* Cs₂Rb₄Cd₃Cl₁₂ (I4/mmm, No. 139): ML-r²SCAN valence-band hole effective mass 2.2 m_0
* Mg7Zn2As2Se6 (P-4m2), neutral Se vacancy, Se-rich: ML-r2SCAN+rVV10 defect formation energy 4.6 eV
* CaMo2O4 (Cm): ML-r2SCAN+U valence-band hole effective mass 6 m_0
* monolayer α-In2Se3 (octahedral In down) on Td-MoTe2: ML-r2SCAN+rVV10 unrelaxed work of adhesion 0.3 J/m²
* ordered Cs₀.₅Li₀.₅O (Cmcm, No. 63): ML-HSE06 estimated bandgap energy 4.1 eV
* C₄H₄N₆ (Fdd2, No. 43): ML-r2SCAN+rVV10 valence-band hole effective mass 9 m_0
* a-Si-La-Ti-O (cation ratio Si:La:Ti = 78:18:4): an ML model of a learned potential density ρ 3.0 g/cm³
* (4 0 1) Cs₂Rb₂P₂O₇ surface (C2/m, No. 12): ML-r²SCAN surface formation energy 0.3 J/m²